Machine-learning estimates, not calculations

1. ilmenite-type CaSnO₃(011̄2)/SnF₃(111): surrogate r²SCAN+rVV10 interface separation energy 1.2 J m-2
2. ZrRh₃(110)/Zr₅Te₄(100): surrogate r²SCAN+rVV10 interface separation energy 3.4 J m-2
3. Hf₂Si(101)/Ti₆Ge₅(010): surrogate r²SCAN+rVV10 interface separation energy 2.9 J m-2
4. SrO(100)/AlInN₂(010) [wurtzite (10-10)]: surrogate r²SCAN+rVV10 interface separation energy 1 J m-2